Surrogate-model predictions

When interstitial Cu beside Ta substituting for Hf in monoclinic HfO2 is calculated with ML-HSE06, the complex binding energy for total charge +2 is -0.05 eV.